Estimates, from a fitted model

For each compound: ML-estimated melting temperature T_m [K]; ML-estimated formation enthalpy [eV/at.]
yttrium oxide nitrate (Pcca, #54): 1200, -1.81
CaCd: 1100, -0.35
ZnGa₄Ge₂S₁₁: 1200, -0.82
Mo₄Br₂O₁₅: 720, -1.36
SCoGe₂: 1100, -0.35
Mg₂Ru: 1200, -0.10
Si₂H₂S₃: 470, -0.50
ScAs₂: 1400, -0.89
Ge2H2O3: 500, -1.19
Nb₃P: 2200, -0.69
sulfurous dichloride: 200, -0.58
Tl₆TeI₄: 730, -0.52
LuAl2F9: 1400, -4.05
CaInNdS₄: 1500, -1.80
CdAg₂SnSe₄: 1100, -0.38
HfNb6O17: 1700, -2.97
Na8CeO6: 1300, -2.01
Sr₃MoO₆: 2300, -2.85
CrAu₂O (Fm3̄m, #225): 1400, -0.69
KErIrSe₄: 1400, -1.20
Zn(PF₆)F: 510, -2.76
Cs₃Tl₂Br₉: 660, -1.27
EuSn: 1500, -0.81
Ba₄Ni₂Sn₃: 1200, -0.59
SmSBr: 1500, -2.32
Sn2DyI3S2: 960, -1.02
NaGdBr₄: 870, -2.04
Gd3AlO6: 2400, -3.74
VAl2: 1700, -0.24
Na₃LaBr₆ (Fm3̄m, #225): 830, -2.01
rhenium(IV) bromide: 580, -0.47
Eu₂Mo₂W₃O₁₅: 1600, -2.49